Estimated by a model fitted to DFT

{"compound": "hexagonal Ru(0001) on a monoclinic TaTe2(20-1) substrate", "method": "ML-predicted r2SCAN+rVV10", "ideal work of separation (W_sep) [J m-2]": 1.86}
{"compound": "P63/mmc AlTi4N3(0001) on I41/a SrWO4(001)", "method": "ML-predicted r2SCAN+rVV10", "remark": "this method failed a lab check: work of separation", "ideal work of separation (W_sep) [J m-2]": 2.08}